Estimates for ideal, clean interfaces

ZrIr₃ (100) [Pm-3m] on Zr₅Al₃C (10-10) [P6₃/mcm] by ML-predicted r2SCAN+rVV10 -> work of interfacial separation 5.79 J m-2
ruthenium dioxide (101) [P4₂/mnm] on gallium(II) sulfide (0001) [P6₃/mmc] by ML-predicted r2SCAN+rVV10 (remark: this method failed a lab check: work of separation) -> work of interfacial separation 0.31 J m-2
HfRu (110) [Pm-3m] on Zr₅Te₄ (110) [I4/m] by ML-predicted r2SCAN+rVV10 -> work of interfacial separation 1.99 J m-2
CuPd (110) on a lanthanum scandate (001) substrate by ML-predicted r2SCAN+rVV10 (remark: this method failed a lab check: a work of adhesion's change between two substrates) -> work of separation (WoS) 1.4 J m-2